Estimates, from a fitted model

# ML-estimated stiffness coefficient C11 [GPa]; ML-estimated average atomic volume [Å³]
Cr₂LiK₃O₈: 52 15.73
Al₀.₈Co₁.₂: 253 11.83
Cd₂Ge: 90 22.7
Ta₀.₉₈Zr₀.₀₂ (No. 229): 265 18.12
ZnBr₂O₆: 64 14.84